Estimated by a model fitted to DFT

When the Cr_i-Cu_i complex in Si-I is calculated with ML-predicted HSE06 (remark: shallow levels aren't counted), the thermodynamic charge transition level (+1/0) from the valence band is 1.07 eV.

We ran ML-estimated HSE06 on N on O's site next to Sn on Hf's site in monoclinic HfO2 (P21/c) (remark: shallow levels aren't counted) and found that its +2/-1 level relative to the VBM is 1.74 eV.

We ran ML-estimated HSE06 on Sn on Al's site next to interstitial Al in α-Al2O3 (remark: shallow levels aren't counted) and found that its ε(+2/0) referenced to the valence band edge is 6.52 eV.

When the Sc_Si-N_i pair in 4H-SiC is calculated with ML-HSE06 (remark: shallow levels aren't counted), the +1/0 thermodynamic level (from VBM) is 0.62 eV.

We ran surrogate HSE06 on a complex of Zr on the Ga sublattice and an interstitial Cl atom at nearest-neighbour separation in wurtzite GaN (remark: shallow levels aren't counted) and found that its +1/0 charge-state transition energy above the VBM is 2.06 eV.